These calculated values have been blurred a little, so none is exact

Within approximate HSE, the (Al<sub>Hf</sub>–Sr<sub>Hf</sub>) defect complex in o-hafnium oxide (No. 29) (remark: the host may rearrange around Al_Hf–Sr_Hf(+3); the host may rearrange around Al_Hf(+1); the host may rearrange around Sr_Hf(+2)) is found to have a binding energy (positive if they attract) (Fermi level at the host's own trapped hole's level) of 1.09 eV. Within approximate HSE, the (As<sub>Si</sub>–F<sub>i</sub>) defect complex in α-quartz silica (remark: the host may rearrange around As_Si–F_i(-2)) is found to have a transition level above valence band (0/-2) of 5.4 eV.